According to ML-r²SCAN shifted to the HSE06 gap, Cs1 O3 P1 [Pma2, #28] has a predicted absorption edge offset above Eg of 1.100 eV.
At the ML-r²SCAN+U shifted to the HSE06 gap level, BaHoRhO6 (barium holmium rhodium oxide) [P312, #149] (remark: 4f levels left out) shows a predicted absorption edge offset above Eg of 0.043 eV.
At the ML-r²SCAN shifted to the HSE06 gap level, RbPrCr2O8 (rubidium praseodymium chromium oxide) [P-3m1, #164] (remark: 4f levels left out) shows a predicted absorption edge offset above Eg of 0.107 eV.
According to ML-r²SCAN shifted to the HSE06 gap, Cl1 Cs1 F4 [Immm, #71] has a predicted absorption edge offset above Eg of 0.445 eV.
At the ML-r²SCAN shifted to the HSE06 gap + SOC level, Br1 Ga1 Se1 [Pmn21, #31] shows a predicted absorption edge offset above Eg of 0.093 eV.
According to ML-r²SCAN+U shifted to the HSE06 gap, PbInO3 (lead indium oxide) [P-1, #2] has a predicted absorption edge offset above Eg of 0.291 eV.
At the ML-r²SCAN+rVV10 shifted to the HSE06 gap level, La2GeICl [P3m1] shows a predicted absorption edge offset above Eg of 0.149 eV.
At the ML-r²SCAN+rVV10 shifted to the HSE06 gap level, Cd1 Ga2 Ge1 N4 [Pmn21, #31] shows a predicted absorption edge offset above Eg of 0.103 eV.
According to ML-r²SCAN shifted to the HSE06 gap, Ca1 O4 Te1 [Cmcm, #63] has a predicted absorption edge offset above Eg of 0.591 eV.
At the ML-r²SCAN shifted to the HSE06 gap + SOC level, LiH2SeI [Pmma] shows a predicted absorption edge offset above Eg of 0.232 eV.
At the ML-r²SCAN+rVV10 shifted to the HSE06 gap level, Cl2 H11 O2 Pb12 S5 [P-1, #2] shows a predicted absorption edge offset above Eg of 0.235 eV.
At the ML-r²SCAN+rVV10 shifted to the HSE06 gap level, MgTl6Zn3Ge3Te13 [P63/mmc] shows a predicted absorption edge offset above Eg of 0.491 eV.